Machine-learning estimates, not calculations

When a complex of a missing O atom and Li at the Hf position in polar orthorhombic hafnia (Pca2$_1$) is calculated with ML-estimated HSE06 (remark: shallow levels aren't counted), the E(+1/-1) - E$_{VBM}$ is 1.33 eV. When a complex of N at the O position and In at the Zr position in monoclinic zirconium dioxide is calculated with ML-predicted HSE06 (remark: shallow levels aren't counted), the E(+2/+1) - E$_{VBM}$ is 1.82 eV. We ran ML-estimated HSE06 on a complex of an As self-interstitial and P at the As position in zinc-blende gallium arsenide (remark: shallow levels aren't counted) and found that its E(+1/0) - E$_{VBM}$ is 0.76 eV. We ran ML-estimated HSE06 on a complex of a missing P atom and Ga at the In position in zinc-blende indium phosphide (remark: shallow levels aren't counted) and found that its E(+3/+1) - E$_{VBM}$ is 0.25 eV. We ran estimated HSE06 on Cl on N's site next to Na on Al's site in wurtzite AlN (P63mc) (remark: shallow levels aren't counted) and found that its E(+1/0) - E$_{VBM}$ is 0.86 eV. We ran ML-predicted HSE06 on a complex of Zn at the Hf position and Al at the Si position in zircon-type hafnium silicate (remark: shallow levels aren't counted) and found that its E(0/-1) - E$_{VBM}$ is 0.83 eV. We ran ML-estimated HSE06 on a complex of K at the Ga position and C at the Ga position in monoclinic gallium(III) oxide (remark: shallow levels aren't counted) and found that its E(+3/+2) - E$_{VBM}$ is 0.13 eV. When a complex of an interstitial Fe atom and C at the B position in h-boron nitride (P6$_3$/mmc) is calculated with surrogate HSE06 (remark: shallow levels aren't counted), the E(+2/+1) - E$_{VBM}$ is 1.7 eV.